Estimated by a model fitted to DFT

surrogate r2SCAN+rVV10 run on Fm-3m Ac (100)/I-42d CuGaSe2 (110) interface (remark: this method failed a lab check: work of separation) finished: W_sep = 1.8 J/m2